All results below come from a machine-learned surrogate that estimates what the named method would give; none is a calculation or measurement. Some random noise has been added.

We consider an extra vanadium atom between lattice sites directly beside a single Pt atom replacing Ge in SiGe (F-43m), for which the estimated HSE06 neutral-state binding energy is 1.8 eV.
For the segregation energy (final minus initial energy as the dopant leaves the semiconductor interior for the best interface site) of an interstitial O atom at the interface between Sb (arsenic type) and SiGe(001) (remark: an idealized interface), estimated r2SCAN yields about -0.6 eV.
For the nearest-neighbour configuration of one Au atom in place of a host Ge atom and the F_Ge substitutional defect in germanium, the pair stabilization energy (energy saved by combining two neutral defects into a neutral complex) expected from estimated HSE06 is 1.5 eV.
For an overlayer of Ni(001) on corundum-type Al2O3(11-20) with an amount of P equivalent to 2/3 ML at the buried interface (remark: this method failed a lab check: a work of adhesion's change between two substrates), estimated r2SCAN+rVV10 gives the work of separation after relaxation as about 0.7 J/m².
For the incremental binding energy (separate cluster and interstitial minus the combined complex, all neutral) for the W interstitial trapped by a complex of one vacancy and one S on adjoining lattice sites in Ge, the estimated HSE06 value is about 3.0 eV.
The best-site segregation energy that estimated r2SCAN assigns to the Au interstitial at the interface that Ge(001) forms with Sn (remark: an idealized interface) is -3.3 eV.
[estimated HSE06] The complex binding energy (sum of the two neutral formation energies minus that of the neutral pair) for vanadium at a site normally held by Al paired with Nb occupying one Al site at nearest-neighbour distance in θ-Al2O3 is 1.7 eV.
System: the 1NN complex of the Sc-on-Si substitution with Re on the Si sublattice in SiGe (F-43m) (remark: all defects neutral); functional: estimated HSE06; pairwise binding energy: 0.2 eV.
In this work, the attachment energy (one extra neutral interstitial joining a neutral cluster, positive if bound) for a single S interstitial trapped by the vacancy-dopant cluster Zn3V in silicon at the estimated HSE06 level is about 5.6 eV.
The pair dissociation energy (energy needed to split the neutral pair into isolated neutral defects) for a substitutional Nb atom paired with substitutional Al on the Ge site at nearest-neighbour distance in germanium, according to estimated HSE06, is 0.0 eV.
